Approximate values from a learned model (not first-principles results).

[ML-DFT (r2SCAN)] NbFeRh (Imma, No. 74): ε″ (interband, 3 eV) = 21.7
[ML-DFT (r2SCAN)] La2Ga3PdPt3 (Cmce): ε″ (interband, 3 eV) = 10.8
[ML-DFT (r2SCAN)] Mg₆RhRu (Cmmm, No. 65): ε″ (interband, 3 eV) = 12.7
[ML-DFT (r2SCAN)] Ba2Pd3Sn4Zn (P-4m2): ε″ (interband, 3 eV) = 7.31
[ML-DFT (r2SCAN)] Mn₃Fe₂Mo₄Pd₃ (P3₁21, No. 152): ε″ (interband, 3 eV) = 22.4
[ML-DFT (r2SCAN)] SrAl₅Ni (P6/m, No. 175): ε″ (interband, 3 eV) = 17.9
[ML-DFT (r2SCAN)] Hf₄Ni₂NAs (Cmce, No. 64): ε″ (interband, 3 eV) = 13.1
[ML-DFT (r2SCAN)] Ca₃Zr₂TiB₁₂ (P6/mmm, No. 191): ε″ (interband, 3 eV) = 10.8
[ML-DFT (r2SCAN)] La₂ZnAu₃Sn₄ (P4̄m2, No. 115): ε″ (interband, 3 eV) = 15.1
[ML-DFT (r2SCAN)] Sr₂NiPt₄Ga₃ (P4̄m2, No. 115): ε″ (interband, 3 eV) = 9.0
[ML-DFT (r2SCAN)] Ba₃In₁₁ (Immm, No. 71): ε″ (interband, 3 eV) = 12.1
[ML-DFT (r2SCAN)] Ti4Au3Ga16 (P4/mmm): ε″ (interband, 3 eV) = 22.0
[ML-DFT (r2SCAN)] ScIr₂Ga (P4/mmm, No. 123): ε″ (interband, 3 eV) = 15.2
[ML-DFT (r2SCAN)] Y5PtS4 (I4/mmm): ε″ (interband, 3 eV) = 3.40
[ML-DFT (r2SCAN)] TaV5Ir2 (P-4m2): ε″ (interband, 3 eV) = 18.8
[ML-DFT (r2SCAN)] ThPdGa₂Ge₂ (Cmcm, No. 63): ε″ (interband, 3 eV) = 17.2
[ML-DFT (r2SCAN)] Mg8Pt2Au (C2/m): ε″ (interband, 3 eV) = 6.23
[ML-DFT (r2SCAN)] BaZnIn₂Sn (Imm2, No. 44): ε″ (interband, 3 eV) = 16.1
[ML-DFT (r2SCAN)] Ca4YSn5 (P4/mmm): ε″ (interband, 3 eV) = 10.1
[ML-DFT (r2SCAN)] SrAu4Pd (C2/m): ε″ (interband, 3 eV) = 9.3
[ML-DFT (r2SCAN)] Ba₂PtIrN₂ (Pmmm, No. 47): ε″ (interband, 3 eV) = 5.79
[ML-DFT (r2SCAN)] Hf₃Sc₃Al₆Co₄Pt₂ (I4/m, No. 87): ε″ (interband, 3 eV) = 14.6
[ML-DFT (r2SCAN)] CaYSn₆ (P4/mmm, No. 123): ε″ (interband, 3 eV) = 9.8
[ML-DFT (r2SCAN)] Ca3Ni2 (R-3): ε″ (interband, 3 eV) = 7.66